{"compound": "Fm-3m VN(100) on P21/c Ba2TiO4(001)", "method": "ML-r2SCAN+rVV10", "remark": "this method failed a lab check", "work of interfacial separation [J m-2]": 0.72}
{"compound": "cubic LaH₂ (111) on a cubic ZrMo₂ (111) substrate", "method": "ML-r2SCAN+rVV10", "remark": "this method failed a lab check", "work of interfacial separation [J m-2]": 2.67}
{"compound": "hexagonal V₂AlC (0001) on a brownmillerite-type Ca₂Al₂O₅ (010) substrate", "method": "ML-r2SCAN+rVV10", "remark": "this method failed a lab check", "work of interfacial separation [J m-2]": 2.34}
{"compound": "Fm-3m ZrO2(110) on P-3m1 SrMg2N2(0001)", "method": "ML-r2SCAN+rVV10", "remark": "this method failed a lab check", "work of interfacial separation [J m-2]": 1.74}
{"compound": "stannite Cu₂CdGeTe₄ (110) on a c-BN (110) substrate", "method": "ML-r2SCAN+rVV10", "remark": "this method failed a lab check", "work of interfacial separation [J m-2]": 0.34}
{"compound": "trigonal SiTe₂ (0001) on a grossite CaAl₄O₇ (100) substrate", "method": "ML-r2SCAN+rVV10", "remark": "this method failed a lab check", "work of interfacial separation [J m-2]": 0.26}
{"compound": "hexagonal Be (0001) on a zinc-blende ZnTe (110) substrate", "method": "ML-r2SCAN+rVV10", "remark": "this method failed a lab check", "work of interfacial separation [J m-2]": 0.65}
{"compound": "Pm-3m LaPd3(100) on F-43m ZnS(100)", "method": "ML-r2SCAN+rVV10", "remark": "this method failed a lab check", "work of interfacial separation [J m-2]": 2.16}
{"compound": "cubic YPt₃ (100) on a rhombohedral RbTmO₂ (0001) substrate", "method": "ML-r2SCAN+rVV10", "remark": "this method failed a lab check", "work of interfacial separation [J m-2]": 0.56}
{"compound": "ilmenite-type CaSnO₃ (10-14) on a rhombohedral BiFeO₃ (11-20) substrate", "method": "ML-r2SCAN+rVV10", "remark": "this method failed a lab check", "work of interfacial separation [J m-2]": 2.06}
{"compound": "rock-salt NaH (100) on an orthorhombic NiSi (001) substrate", "method": "ML-r2SCAN+rVV10", "remark": "this method failed a lab check", "work of interfacial separation [J m-2]": 1.30}
{"compound": "P63/mmc Ti3AlC2(0001) on P42/mnm TaO2(100)", "method": "ML-r2SCAN+rVV10", "remark": "this method failed a lab check", "work of interfacial separation [J m-2]": 3.59}